amorphous Si55Hf39Ca6 oxide by ML-r2SCAN+rVV10 (remark: a learned potential made the glass) -> mass density (ρ) 4.87 g/cc
amorphous Ta66W31B3 oxide by ML-r2SCAN+rVV10 (remark: a learned potential made the glass) -> mass density (ρ) 6.54 g/cc